At the ML-DFT (r2SCAN) level, Mn<sub>3</sub>ScIrO<sub>6</sub> (space group R-3c) shows a lattice vibrational free energy at 1000 K of -234 meV/atom.

According to ML-DFT (r2SCAN), RbNa<sub>2</sub>BN<sub>2</sub> (space group I4/mmm) has a lattice vibrational free energy at 1000 K of -280 meV/atom.

According to ML-r2SCAN+rVV10, yellow thallium iodide has a lattice vibrational free energy at 1000 K of -648 meV/atom.

At the ML-r2SCAN+U level, SmMn<sub>2</sub>Ga<sub>7</sub>Fe<sub>9</sub>O<sub>29</sub> (space group C2) shows a lattice vibrational free energy at 1000 K of -195 meV/atom.

According to ML-r2SCAN+U, BSb<sub>2</sub>P<sub>3</sub>O<sub>12</sub> (space group P1) has a lattice vibrational free energy at 1000 K of -153 meV/atom.

At the ML-DFT (r2SCAN) level, Zr9V4Si (space group Cmcm) shows a lattice vibrational free energy at 1000 K of -414 meV/atom.

At the ML-r2SCAN+rVV10 level, TlAlAs2 (space group R3m) shows a lattice vibrational free energy at 1000 K of -426 meV/atom.

According to ML-DFT (r2SCAN), PdAu<sub>3</sub> (space group Pm-3m) has a lattice vibrational free energy at 1000 K of -535 meV/atom.

At the ML-r2SCAN+rVV10 level, Sc<sub>4</sub>GeTe<sub>3</sub> (space group I4/mmm) shows a lattice vibrational free energy at 1000 K of -422 meV/atom.

At the ML-DFT (r2SCAN) level, CsCdGaF<sub>6</sub> (space group Imma) shows a lattice vibrational free energy at 1000 K of -347 meV/atom.

According to ML-r2SCAN+rVV10, EuTiCoSn<sub>2</sub>Sb<sub>3</sub> (space group P-3m1) has a lattice vibrational free energy at 1000 K of -474 meV/atom.

According to ML-r2SCAN+rVV10, ZnB2Te4 (space group No. 82) has a lattice vibrational free energy at 1000 K of -361 meV/atom.

According to ML-DFT (r2SCAN), ScHf<sub>2</sub>F<sub>11</sub> (space group Ibam) has a lattice vibrational free energy at 1000 K of -270 meV/atom.

According to ML-DFT (r2SCAN), BaPt<sub>4</sub>O<sub>9</sub> (space group P-6c2) has a lattice vibrational free energy at 1000 K of -208 meV/atom.

According to ML-DFT (r2SCAN), ZrRh<sub>3</sub>Si (space group Pm-3m) has a lattice vibrational free energy at 1000 K of -381 meV/atom.

According to ML-DFT (r2SCAN), zinc cyanamide (space group R-3m) has a lattice vibrational free energy at 1000 K of -161 meV/atom.

At the ML-DFT (r2SCAN) level, ScO(NO<sub>3</sub>) (space group I4/m) shows a lattice vibrational free energy at 1000 K of -152 meV/atom.

According to ML-DFT (r2SCAN), ScLiS<sub>4</sub> (space group P2/c) has a lattice vibrational free energy at 1000 K of -306 meV/atom.

At the ML-r2SCAN+rVV10 level, Na<sub>2</sub>ZrTeO<sub>6</sub> (space group I4/m) shows a lattice vibrational free energy at 1000 K of -224 meV/atom.

At the ML-r2SCAN+rVV10 level, Rb<sub>3</sub>LaCl<sub>6</sub> (space group Fm-3c) shows a lattice vibrational free energy at 1000 K of -531 meV/atom.

At the ML-DFT (r2SCAN) level, Ca2ZrTiSi2O10 (space group P-1) shows a lattice vibrational free energy at 1000 K of -172 meV/atom.

According to ML-DFT (r2SCAN), tantalum oxyphosphate (space group C2/c) has a lattice vibrational free energy at 1000 K of -156 meV/atom.

According to ML-DFT (r2SCAN), Ac2Mg2SiO7 (space group Pbca) has a lattice vibrational free energy at 1000 K of -220 meV/atom.

According to ML-r2SCAN+rVV10, ordered HgGeSb<sub>1.5</sub>P<sub>0.5</sub> (space group C2) has a lattice vibrational free energy at 1000 K of -491 meV/atom.